Learned estimates of DFT results for materials that may not exist (not simulated directly)

## In0.375Al0.625P/Al0.1875Ga0.8125As on InAs0.5P0.5(001)
ML-HSE06+SOC results
remark: this method failed a lab check
valence band discontinuity ΔE_v (positive if higher in In0.375Al0.625P): -0.58 eV

## AlGaSb (Al content 87.5%)/In0.8125Al0.0625Ga0.125Sb interface grown on GaSb(001)
ML-HSE06+SOC results
remark: this method failed a lab check
valence band discontinuity ΔE_v (positive if higher in Al0.875Ga0.125Sb): -0.60 eV

## GaPSb (Sb content 75%)/HgMgSe (Hg content 68.75%) interface grown on InP(001)
ML-HSE06+SOC results
remark: this method failed a lab check
valence band discontinuity ΔE_v (positive if higher in GaP0.25Sb0.75): 0.92 eV

## Al0.6875Ga0.3125As0.3125P0.6875/GaAsSb (Sb content 31.25%) interface grown on InP(110)
ML-HSE06+SOC results
remark: this method failed a lab check
valence band discontinuity ΔE_v (positive if higher in Al0.6875Ga0.3125As0.3125P0.6875): -0.74 eV

## InAlAs (In content 56.25%)/AlAsSb (Sb content 56.25%) interface grown on AlAs0.6875Sb0.3125(001)
ML-HSE06+SOC results
remark: this method failed a lab check
valence band discontinuity ΔE_v (positive if higher in In0.5625Al0.4375As): -0.31 eV

## GaAs0.8125Sb0.1875/Al0.9375Ga0.0625P on GaAs(001)
ML-HSE06+SOC results
remark: this method failed a lab check
valence band discontinuity ΔE_v (positive if higher in GaAs0.8125Sb0.1875): 1.19 eV

## AlGaSb (Al content 50%)/AlAsSb (Sb content 75%) interface grown on In0.625Al0.375As(001)
ML-HSE06+SOC results
remark: this method failed a lab check
valence band discontinuity ΔE_v (positive if higher in Al0.5Ga0.5Sb): 0.44 eV

## Al0.375Ga0.625P0.0625Sb0.9375/ZnS interface grown on InP(001)
ML-HSE06+SOC results
remark: this method failed a lab check
valence band discontinuity ΔE_v (positive if higher in Al0.375Ga0.625P0.0625Sb0.9375): 1.70 eV

## SiGe (Ge content 96.875%)/ZnCdS (Zn content 37.5%) interface grown on GaAs(110)
ML-HSE06+SOC results
remark: this method failed a lab check
valence band discontinuity ΔE_v (positive if higher in Si0.03125Ge0.96875): 2.04 eV

## AlAs/Al0.875Ga0.125As0.5625P0.4375 interface grown on In0.425Ga0.575As(110)
ML-HSE06+SOC results
remark: this method failed a lab check
valence band discontinuity ΔE_v (positive if higher in AlAs): 0.03 eV

## SiGe (Ge content 90.625%)/SiGe (Ge content 25%) interface grown on Ge(110)
ML-HSE06+SOC results
remark: this method failed a lab check
valence band discontinuity ΔE_v (positive if higher in Si0.09375Ge0.90625): 0.38 eV

## In0.3125Ga0.6875As0.4375P0.125Sb0.4375/In0.125Al0.5Ga0.375Sb interface grown on GaSb(001)
ML-HSE06+SOC results
remark: this method failed a lab check
valence band discontinuity ΔE_v (positive if higher in In0.3125Ga0.6875As0.4375P0.125Sb0.4375): -0.04 eV

## CdMgS (Cd content 25%)/Al0.125Ga0.875As0.1875P0.8125 interface grown on GaP0.75Sb0.25(001)
ML-HSE06+SOC results
remark: this method failed a lab check
valence band discontinuity ΔE_v (positive if higher in Cd0.25Mg0.75S): -1.84 eV

## AlAsSb (Sb content 12.5%)/InGaAs (In content 62.5%) interface grown on InAs(110)
ML-HSE06+SOC results
remark: this method failed a lab check
valence band discontinuity ΔE_v (positive if higher in AlAs0.875Sb0.125): -0.20 eV

## Ge0.875Sn0.125/Al0.25Ga0.75P on Ge(110)
ML-HSE06+SOC results
remark: this method failed a lab check
valence band discontinuity ΔE_v (positive if higher in Ge0.875Sn0.125): 1.33 eV

## HgMgSe (Hg content 31.25%)/SiGe (Ge content 56.25%) interface grown on In0.5625Ga0.4375As(001)
ML-HSE06+SOC results
remark: this method failed a lab check
valence band discontinuity ΔE_v (positive if higher in Hg0.3125Mg0.6875Se): -1.38 eV

## SiGe (Ge content 78.125%)/SiGe (Ge content 28.125%) interface grown on Si0.5Ge0.5(001)
ML-HSE06+SOC results
remark: this method failed a lab check
valence band discontinuity ΔE_v (positive if higher in Si0.21875Ge0.78125): 0.43 eV

## In0.5625Al0.1875Ga0.25As/InAsP (P content 56.25%) interface grown on InAs(001)
ML-HSE06+SOC results
remark: this method failed a lab check
valence band discontinuity ΔE_v (positive if higher in In0.5625Al0.1875Ga0.25As): 0.18 eV

## ZnTe/In0.5625Al0.4375As0.8125Sb0.1875 on InP(001)
ML-HSE06+SOC results
remark: this method failed a lab check
valence band discontinuity ΔE_v (positive if higher in ZnTe): 0.03 eV

## In0.625Al0.25Ga0.125As/InAsP (P content 81.25%) interface grown on InP(001)
ML-HSE06+SOC results
remark: this method failed a lab check
valence band discontinuity ΔE_v (positive if higher in In0.625Al0.25Ga0.125As): 0.22 eV

## AlAs0.4375P0.0625Sb0.5/AlAsSb (Sb content 50%) interface grown on Al0.375Ga0.625P(001)
ML-HSE06+SOC results
remark: this method failed a lab check
valence band discontinuity ΔE_v (positive if higher in AlAs0.4375P0.0625Sb0.5): -0.01 eV

## InAlP (In content 68.75%)/AlAs0.3125P0.1875Sb0.5 interface grown on InP(001)
ML-HSE06+SOC results
remark: this method failed a lab check
valence band discontinuity ΔE_v (positive if higher in In0.6875Al0.3125P): -0.44 eV

## Cd0.25Mg0.75Te/Hg0.5Cd0.5Te on CdTe(001)
ML-HSE06+SOC results
remark: this method failed a lab check
valence band discontinuity ΔE_v (positive if higher in Cd0.25Mg0.75Te): -0.72 eV

## GaAs/GaP on GaAs(110)
ML-HSE06+SOC results
remark: this method failed a lab check
valence band discontinuity ΔE_v (positive if higher in GaAs): 0.33 eV

## In0.8125Al0.1875P/In0.6875Ga0.3125As on InP(001)
ML-HSE06+SOC results
remark: this method failed a lab check
valence band discontinuity ΔE_v (positive if higher in In0.8125Al0.1875P): -0.53 eV

## Si0.75Ge0.21875Sn0.03125/Si interface grown on Si(110)
ML-HSE06+SOC results
remark: this method failed a lab check
valence band discontinuity ΔE_v (positive if higher in Si0.75Ge0.21875Sn0.03125): 0.37 eV

## InAlAs (In content 18.75%)/In0.25Al0.75As0.75P0.25 interface grown on GaAs(001)
ML-HSE06+SOC results
remark: this method failed a lab check
valence band discontinuity ΔE_v (positive if higher in In0.1875Al0.8125As): 0.08 eV

## GaP/In0.125Al0.0625Ga0.8125As0.1875P0.8125 interface grown on GaP(110)
ML-HSE06+SOC results
remark: this method failed a lab check
valence band discontinuity ΔE_v (positive if higher in GaP): -0.24 eV

## Zn0.125Cd0.875S0.875Te0.125/In0.0625Al0.1875Ga0.75As0.375P0.0625Sb0.5625 on InP(001)
ML-HSE06+SOC results
remark: this method failed a lab check
valence band discontinuity ΔE_v (positive if higher in Zn0.125Cd0.875S0.875Te0.125): -1.35 eV

## In0.125Ga0.875As0.8125P0.1875/Si0.1875Ge0.75Sn0.0625 interface grown on Ge(001)
ML-HSE06+SOC results
remark: this method failed a lab check
valence band discontinuity ΔE_v (positive if higher in In0.125Ga0.875As0.8125P0.1875): -0.53 eV

## AlGaAs (Al content 6.25%)/Al0.4375Ga0.5625As0.75P0.25 interface grown on GaAs(001)
ML-HSE06+SOC results
remark: this method failed a lab check
valence band discontinuity ΔE_v (positive if higher in Al0.0625Ga0.9375As): 0.30 eV

## In0.1875Ga0.8125As0.25Sb0.75/In0.3125Al0.6875As0.75P0.25 interface grown on GaSb(001)
ML-HSE06+SOC results
remark: this method failed a lab check
valence band discontinuity ΔE_v (positive if higher in In0.1875Ga0.8125As0.25Sb0.75): 0.65 eV